Predictions of a model fitted to DFT for known or invented materials (not calculations).

ML-HSE06+SOC predicts that the In0.9375Al0.0625As0.875Sb0.125–In0.5Al0.5As0.625Sb0.375 heterointerface, strained to GaSb (001) (remark: this method failed a lab check) has a barrier height for holes going from In0.9375Al0.0625As0.875Sb0.125 to In0.5Al0.5As0.625Sb0.375 of 0.00 eV.
ML-HSE06+SOC gives the GaAs1−xSbx (x = 0.5)–InxGa1−xP (x = 0.3125) heterointerface, strained to GaAs (001) (remark: this method failed a lab check) a barrier height for holes going from GaAs0.5Sb0.5 to In0.3125Ga0.6875P of 1.05 eV.
ML-HSE06+SOC gives the Al0.5625Ga0.4375As0.875Sb0.125–GaAs1−xPx (x = 0.6875) heterointerface, strained to In0.375Al0.625P (001) (remark: this method failed a lab check) a barrier height for holes going from Al0.5625Ga0.4375As0.875Sb0.125 to GaAs0.3125P0.6875 of 0.18 eV.
ML-HSE06+SOC predicts that the GaSb–Al0.25Ga0.75As0.0625Sb0.9375 heterointerface, strained to InP (110) (remark: this method failed a lab check) has a barrier height for holes going from GaSb to Al0.25Ga0.75As0.0625Sb0.9375 of 0.16 eV.
ML-HSE06+SOC predicts that the HgxMg1−xTe (x = 0.625)–CdS1−xTex (x = 0.6875) heterointerface, strained to Hg0.625Mg0.375Te (001) (remark: this method failed a lab check) has a barrier height for holes going from Hg0.625Mg0.375Te to CdS0.3125Te0.6875 of 0.16 eV.
ML-HSE06+SOC predicts that CdSe/CdSe0.75Te0.25 on In0.5Al0.5Sb(110) (remark: this method failed a lab check) has a barrier height for holes going from CdSe to CdSe0.75Te0.25 of -0.22 eV.
ML-HSE06+SOC predicts that the AlAs1−xSbx (x = 0.3125)–Al0.25Ga0.75As0.75Sb0.25 heterointerface, strained to In0.375Al0.625As (001) (remark: this method failed a lab check) has a barrier height for holes going from AlAs0.6875Sb0.3125 to Al0.25Ga0.75As0.75Sb0.25 of -0.30 eV.
ML-HSE06+SOC gives In0.125Al0.875As0.375P0.625/In0.625Al0.375As0.125P0.875 on GaAs(001) (remark: this method failed a lab check) a barrier height for holes going from In0.125Al0.875As0.375P0.625 to In0.625Al0.375As0.125P0.875 of -0.18 eV.
ML-HSE06+SOC predicts that In0.125Ga0.875As/In0.0625Al0.5Ga0.4375As on InP(001) (remark: this method failed a lab check) has a barrier height for holes going from In0.125Ga0.875As to In0.0625Al0.5Ga0.4375As of 0.25 eV.
ML-HSE06+SOC predicts that In0.5Al0.375Ga0.125As/In0.75Al0.25As on GaSb(001) (remark: this method failed a lab check) has a barrier height for holes going from In0.5Al0.375Ga0.125As to In0.75Al0.25As of 0.02 eV.
ML-HSE06+SOC predicts that In0.1875Al0.125Ga0.6875N/Mg0.125Zn0.875O on Al0.35Ga0.65N(0001) (remark: this method failed a lab check) has a barrier height for holes going from In0.1875Al0.125Ga0.6875N to Mg0.125Zn0.875O of 0.12 eV.
ML-HSE06+SOC gives the In0.25Al0.75As0.625Sb0.375–GaAs1−xSbx (x = 0.25) heterointerface, strained to Al0.75Ga0.25As (110) (remark: this method failed a lab check) a barrier height for holes going from In0.25Al0.75As0.625Sb0.375 to GaAs0.75Sb0.25 of -0.04 eV.
ML-HSE06+SOC gives the Zn0.5Mg0.5S0.5Se0.25Te0.25–Al0.5Ga0.5As0.625Sb0.375 heterointerface, strained to GaAs (110) (remark: this method failed a lab check) a barrier height for holes going from Zn0.5Mg0.5S0.5Se0.25Te0.25 to Al0.5Ga0.5As0.625Sb0.375 of -1.39 eV.
ML-HSE06+SOC predicts that the In0.75Al0.25As0.5P0.5–InxAl1−xAs (x = 0.6875) heterointerface, strained to InAs (001) (remark: this method failed a lab check) has a barrier height for holes going from In0.75Al0.25As0.5P0.5 to In0.6875Al0.3125As of -0.08 eV.
ML-HSE06+SOC gives In0.3125Ga0.6875As/In0.25Ga0.75As0.75Sb0.25 on InP(001) (remark: this method failed a lab check) a barrier height for holes going from In0.3125Ga0.6875As to In0.25Ga0.75As0.75Sb0.25 of -0.18 eV.
ML-HSE06+SOC gives the Al0.625Ga0.375As0.9375P0.0625–Si1−xGex (x = 0.4375) heterointerface, strained to Si (001) (remark: this method failed a lab check) a barrier height for holes going from Al0.625Ga0.375As0.9375P0.0625 to Si0.5625Ge0.4375 of -0.37 eV.
ML-HSE06+SOC predicts that the GaSb–In0.625Al0.125Ga0.25As0.6875Sb0.3125 heterointerface, strained to In0.75Al0.25As (001) (remark: this method failed a lab check) has a barrier height for holes going from GaSb to In0.625Al0.125Ga0.25As0.6875Sb0.3125 of 0.44 eV.
ML-HSE06+SOC predicts that the AlAs1−xSbx (x = 0.125)–GaAs1−xPx (x = 0.25) heterointerface, strained to GaAs (001) (remark: this method failed a lab check) has a barrier height for holes going from AlAs0.875Sb0.125 to GaAs0.75P0.25 of -0.21 eV.
ML-HSE06+SOC predicts that the Si0.8125Ge0.0625Sn0.125–GaAs1−xPx (x = 0.375) heterointerface, strained to InP (001) (remark: this method failed a lab check) has a barrier height for holes going from Si0.8125Ge0.0625Sn0.125 to GaAs0.625P0.375 of 0.12 eV.
ML-HSE06+SOC gives the ZnxMg1−xSe (x = 0.75)–InxGa1−xAs (x = 0.1875) heterointerface, strained to Si (001) (remark: this method failed a lab check) a barrier height for holes going from Zn0.75Mg0.25Se to In0.1875Ga0.8125As of -1.19 eV.
ML-HSE06+SOC predicts that the In0.3125Al0.125Ga0.5625As–In0.625Al0.25Ga0.125As0.1875P0.8125 heterointerface, strained to InP (001) (remark: this method failed a lab check) has a barrier height for holes going from In0.3125Al0.125Ga0.5625As to In0.625Al0.25Ga0.125As0.1875P0.8125 of 0.38 eV.
ML-HSE06+SOC predicts that the In0.625Ga0.375As0.8125P0.1875–InxGa1−xP (x = 0.6875) heterointerface, strained to GaSb (001) (remark: this method failed a lab check) has a barrier height for holes going from In0.625Ga0.375As0.8125P0.1875 to In0.6875Ga0.3125P of 0.19 eV.
ML-HSE06+SOC gives In0.375Ga0.625As0.8125Sb0.1875/In0.75Al0.25As0.375P0.625 on InP(001) (remark: this method failed a lab check) a barrier height for holes going from In0.375Ga0.625As0.8125Sb0.1875 to In0.75Al0.25As0.375P0.625 of 0.58 eV.
ML-HSE06+SOC predicts that AlP0.6875Sb0.3125/Hg0.1875Zn0.8125S0.6875Se0.125Te0.1875 on Si0.5Ge0.5(001) (remark: this method failed a lab check) has a barrier height for holes going from AlP0.6875Sb0.3125 to Hg0.1875Zn0.8125S0.6875Se0.125Te0.1875 of 0.68 eV.
ML-HSE06+SOC predicts that the InxGa1−xAs (x = 0.75)–GaSb heterointerface, strained to In0.625Al0.375As (001) (remark: this method failed a lab check) has a barrier height for holes going from In0.75Ga0.25As to GaSb of -0.74 eV.
ML-HSE06+SOC gives Al0.0625Ga0.9375As0.625P0.375/Ge on GaAs(001) (remark: this method failed a lab check) a barrier height for holes going from Al0.0625Ga0.9375As0.625P0.375 to Ge of -0.72 eV.
ML-HSE06+SOC predicts that InAs0.625P0.375/In0.25Al0.75As0.125P0.875 on In0.75Al0.25As(001) (remark: this method failed a lab check) has a barrier height for holes going from InAs0.625P0.375 to In0.25Al0.75As0.125P0.875 of 0.28 eV.
ML-HSE06+SOC predicts that the CdSe–AlAs1−xSbx (x = 0.5625) heterointerface, strained to InP (001) (remark: this method failed a lab check) has a barrier height for holes going from CdSe to AlAs0.4375Sb0.5625 of -0.92 eV.
ML-HSE06+SOC predicts that the ZnTe–GaAs heterointerface, strained to InP (001) (remark: this method failed a lab check) has a barrier height for holes going from ZnTe to GaAs of -0.07 eV.
ML-HSE06+SOC gives the InxAl1−xSb (x = 0.8125)–InSb heterointerface, strained to InP0.4375Sb0.5625 (001) (remark: this method failed a lab check) a barrier height for holes going from In0.8125Al0.1875Sb to InSb of -0.13 eV.
ML-HSE06+SOC gives the GaAs1−xPx (x = 0.25)–Al0.375Ga0.625As0.75P0.25 heterointerface, strained to GaAs (001) (remark: this method failed a lab check) a barrier height for holes going from GaAs0.75P0.25 to Al0.375Ga0.625As0.75P0.25 of 0.22 eV.
ML-HSE06+SOC gives the InAs0.125P0.75Sb0.125–GaAs1−xPx (x = 0.1875) heterointerface, strained to InP (001) (remark: this method failed a lab check) a barrier height for holes going from InAs0.125P0.75Sb0.125 to GaAs0.8125P0.1875 of -0.14 eV.